Calculated results with some random noise added

Within approximate HSE06, W_Hf in orthorhombic HfO2 [No. 29] is found to have a (+1/0) CTL above the VBM of 3.52 eV.